Machine-learning estimates, not calculations

Task: estimate the ML-HSE06 result for a Mg_Ge substitution paired with Ti in place of one Ge atom in alpha-quartz GeO2 [P3121] (remark: shallow levels aren't counted).
Answer: +2/+1 ionization level above the VBM 0.36 eV

Task: estimate the surrogate HSE06 result for barium in place of one gallium atom next to titanium substituting for gallium in wurtzite GaN [P63mc] (remark: shallow levels aren't counted).
Answer: ε(+2/+1) − E_V 0.17 eV

Q: What does ML-HSE06 give for a Mg_Zr substitution next to an O interstitial in baddeleyite (ZrO2) (remark: shallow levels aren't counted)?
A: The (0/-2) level measured from the valence band maximum is 1.75 eV.

Task: estimate the estimated HSE06 result for the Na_i defect immediately neighbouring W occupying one Ga site in β-Ga2O3 [C2/m] (remark: shallow levels aren't counted).
Answer: location of ε(+2/+1) above the valence band edge 3.13 eV

Q: What does ML-predicted HSE06 give for the In_B-Na_i complex in hexagonal BN (remark: shallow levels aren't counted)?
A: The +1/0 level, VBM-referenced is 3.9 eV.

Q: What does ML-estimated HSE06 give for F on O's site next to interstitial Fe in monoclinic HfO2 (remark: shallow levels aren't counted)?
A: The transition level above valence band (+3/+2) is 2.09 eV.

Task: estimate the ML-predicted HSE06 result for the Ca_C-In_C complex in C [Fd-3m] (remark: shallow levels aren't counted).
Answer: 0/-1 charge-state transition energy above the VBM 1.96 eV

Q: What does ML-HSE06 give for the Ga_Si-Pd_Si complex in 4H-SiC (remark: shallow levels aren't counted)?
A: The transition level above valence band (-1/-2) is 1.6 eV.

Q: What does ML-estimated HSE06 give for Li on Al's site next to interstitial Be in wurtzite AlN (remark: shallow levels aren't counted)?
A: The transition level above valence band (+1/0) is 0.72 eV.

Task: estimate the estimated HSE06 result for the F_O substitutional defect immediately neighbouring S substituting for O in θ-Al2O3 (remark: shallow levels aren't counted).
Answer: ε(+3/+1) referenced to the valence band edge 0.77 eV